According to ML-r²SCAN+rVV10, Fr<sub>2</sub>Ba<sub>9</sub>Y<sub>3</sub>Sb<sub>12</sub> (francium barium yttrium antimonide) (I422) has a rigidity modulus of 17.9 GPa.
At the ML-r²SCAN+U+rVV10 level, CsNa<sub>4</sub>Mn<sub>3</sub>Pb<sub>8</sub>Cl<sub>32</sub> (I-42d) shows a m<sub>e</sub>* of 9.4 m₀.